Surrogate-model predictions

formula & symmetry & case & functional & result \\
\hline
rutile GeO2 & - & interstitially diffusing C with charge -2 & ML-r2SCAN & rate-limiting migration barrier 1.75 eV \\
zinc-blende GaP & - & +1 state of the interstitial Ge atom & estimated r2SCAN & long-range migration barrier 0.93 eV \\
SnO2 & - & interstitial Re atoms [+3], rutile & ML-estimated r2SCAN & migration barrier 1.5 eV \\
In2O3 & - & interstitial Ga in charge state +3, bixbyite & ML-estimated r2SCAN & migration enthalpy 1.06 eV \\
zinc-blende InP & - & Bi on interstitial sites in charge state +3 & ML-estimated HSE06 & kinetic barrier to long-range diffusion 1.49 eV \\
wurtzite GaN & - & Ti interstitial in charge state +1 & surrogate r2SCAN & kinetic barrier to long-range diffusion 1.84 eV \\
SiC & F-43m & In_Si bound to a nearest-neighbour Si vacancy with charge -1, 3C & surrogate r2SCAN & hopping barrier for long-range diffusion 4.85 eV \\
Mo & Im-3m & carbon migration by the vacancy mechanism, bcc, on Mo's site, paired with a vacancy of Mo & estimated r2SCAN & migration energy 1.46 eV \\
Si & - & Sn_Si-V_Si pair [+1], diamond-cubic & estimated r2SCAN & migration barrier 1.62 eV \\
litharge-type SnO & - & mobile interstitial Fe in charge state +2 & ML-estimated HSE06 & rate-limiting migration barrier 0.51 eV \\
Nb & Im-3m & Cl(Nb) diffusing via V(Nb), bcc & surrogate r2SCAN & migration barrier 1.09 eV \\
ZrO2 & P42/nmc & migration of interstitial S, tetragonal, charge -2 & surrogate r2SCAN & activation energy for migration 1.43 eV \\
InGaAs2 & - & Hf in interstitial configuration with charge +4, ordered zinc-blende & estimated HSE06 & rate-limiting migration barrier 1.73 eV \\
cubic BN & - & Cd_B–V_B complex carrying total charge -4 & surrogate r2SCAN & migration barrier 3.23 eV \\
HfO2 & P21/c & interstitial Co atoms, q = +3, monoclinic & estimated HSE06 & migration barrier 3.7 eV \\
ZnS & F-43m & mobile interstitial Ag with charge +2, zinc-blende & ML-predicted r2SCAN & hopping barrier for long-range diffusion 0.53 eV \\
BeO & P63mc & Pd migration by the interstitial mechanism, wurtzite, charge 0 & ML-estimated HSE06 & migration enthalpy 0.66 eV \\
α-Al2O3 & - & Au_i, q = +2 & ML-estimated r2SCAN & migration enthalpy 1.87 eV \\
Ge & Fd-3m & Si migration by the interstitial mechanism, diamond-cubic, charge +2 & ML-r2SCAN & migration energy 1.04 eV \\
HfSiO4 & I41/amd & +3 state of Re(i), zircon-type & ML-r2SCAN & diffusion barrier 1.31 eV \\
ZnTe & - & W_Zn with a neighbouring V_Zn with charge -2, zinc-blende & ML-predicted HSE06 & migration energy 1.67 eV \\
CdTe & - & Ge_int carrying total charge +4, zinc-blende & ML-estimated r2SCAN & migration enthalpy 1.24 eV \\
LaAlO3 & - & Cr interstitial with charge +4, rhombohedral & estimated r2SCAN & energy barrier for diffusion (excluding formation) 1.93 eV \\
Y3Al5O12 & Ia-3d & migration of interstitial carbon, garnet, charge +2 & ML-estimated r2SCAN & migration enthalpy 1.39 eV \\